1. dysprosium (10-10)/calcium hydride chloride (001) interface: ML-r2SCAN+rVV10 with HSE06 band edges (remark: this method failed a lab check; 4f levels left out) n-SBH 0.67 eV
2. InVAl3MnSr2 [Imm2]: ML-r2SCAN K_0 51.1 GPa
3. Hf9Sc3Ni5C8 [P-3m1]: ML-r2SCAN K_0 172 GPa
4. LiBr·H2O [Cmcm], nitrogen dopant on an oxygen site (N_O), in the growth limit that most favours this defect: ML-r2SCAN with HSE06 band edges (remark: further charges may be stable) defect formation energy E^f for a mid-gap Fermi level 3.36 eV
5. ZnNaSbSe3(1 0 1) [Pnma], from the bulk band edges: ML-HSE06 ionization energy 5.34 eV
6. Ti4GeGa7 [P-1], (Ge_Ga + Ga_Ge) defect complex, charge: 0: ML-r2SCAN antisite pair formation energy (nearby sites) 0.07 eV
7. amorphous Ge46In4Se50: ML-r2SCAN (remark: a learned potential made the glass) static relative permittivity 22.0
8. indium oxide chloride [Pnnm], oxygen-on-indium antisite (O_In): ML-r2SCAN+rVV10 with HSE06 band edges (remark: further charges may be stable) (+1/0) charge transition level above the VBM 1.44 eV
9. ScYO4 [P2/c]: ML-r2SCAN conduction-band effective mass 1.95 m_0
10. copper cadmium germanium selenide [I-42m], aluminum dopant on a germanium site (Al_Ge): ML-HSE06 (remark: further charges may be stable) (0/-1) charge transition level above the VBM 0.04 eV
11. Zn2SrAs2 [P-3m1]: ML-r2SCAN and r2SCAN+rVV10 high-frequency dielectric constant 10.9
12. VNb2N3 [P63/mmc]: ML-r2SCAN K_0 310 GPa
13. strontium iron niobate(1 1 1) [Fm-3m], from the bulk band edges: ML-r2SCAN+U ionization energy 4.60 eV
14. RbNa2N9 [I4/mmm]: ML-r2SCAN formation enthalpy -0.12 eV/atom
15. ZrSc2O5 [Pc]: ML-r2SCAN high-frequency dielectric constant 4.50
16. Sn4As2O5(1 0 1) [Pnna]: ML-r2SCAN specific surface energy 0.30 J m-2